Approximate values: calculated results with some random noise added.

[approximate r2SCAN] The upper limit on E_mig for (0 1 0) in-plane diffusion for migration of the In interstitial in polar orthorhombic HfO₂ (3+ charge state) (remark: r2SCAN's barrier changed by +0.53 eV from the smaller supercell to the larger, so it may not be converged in the cell's size) is about 2.90 eV.
When Ni migration by the interstitial mechanism in BeO (P63mc, wurtzite, charge +2, unpaired electrons: 2) is treated with approximate HSE06, the migration energy in the (0 0 1) plane is 1.3 eV.
For the E_seg,min of tungsten containing dissolved osmium at 750 kelvin, approximate r2SCAN yields about -1.9 eV.
Approximate HSE06 binding energy E_b (neutral defects, energy released on pairing) for the Hf_Si–B_Si center in beta-Si₃N₄: 0.36 eV.
Density functional theory with approximate r2SCAN+rVV10 with HSE06 band edges puts the barrier height for electrons going from the substrate to the film for MgO(100) with a RbCl(100) overlayer at -1.62 eV.
Note that the approximate r2SCAN three-dimensional diffusion barrier (upper limit) for In migration by the vacancy mechanism in La2O3 (P-3m1, hexagonal, on La's site, paired with a vacancy of La, charge -3) is about 2.1 eV.
Going by approximate r2SCAN, the [0 0 1] migration barrier for migration of the Hf interstitial in rutile TiO₂ (4+ charge state) (remark: In r2SCAN a form with the displaced host atom further from the guest, or the host further rearranged, lies up to 0.6 eV below the lowest compact form) should be 1.3 eV.
What does approximate HSE06+SOC give for the barrier height for holes going from the first layer to the second layer of the junction between CdSSe (Se fraction 0.25) and Zn₀.₀₆₂₅Mg₀.₉₃₇₅S₀.₉₃₇₅Te₀.₀₆₂₅ on ZnS₀.₃₇₅Te₀.₆₂₅(110)? 0.42 eV.
The approximate HSE06 migration energy in the (0 0 1) plane for S migration by the vacancy mechanism in SiC (P63mc, 4H, on Si's site, paired with a vacancy of Si, charge +1, unpaired electrons: 1) is 6.3 eV.
For a system consisting of the N_O–N_O center in wurtzite ZnO (P6₃mc), the approximate HSE06 metastable E_c − ε(2+/+) is about 0.70 eV.
The predicted barrier height for holes going from the film to the substrate for I41/amd YPO4(100) on Pnma SrZnO2(001), using approximate r2SCAN+rVV10 with HSE06 band edges, is about -0.32 eV.
The approximate r2SCAN number for the energy at the substitutional site in the second Ge atomic layer relative to the main interface site of Pb substituting for Ge or Si at the interface of Ge grown on Si₀.₂₅Ge₀.₇₅(001) (2D concentration of 1.59×10¹⁴ atoms per cm²) (remark: the alloy is an ordered stand-in) is about 0.00 eV.
